Surrogate-model predictions

| Formula | Theory | Separation work [J/m2] |
|---|---|---|
| In(110)/PdSb₂(100) junction | ML-predicted r2SCAN+rVV10 | 1.17 |
| TiRu(110)/FePd(001) junction | ML-predicted r2SCAN+rVV10 | 4.7 |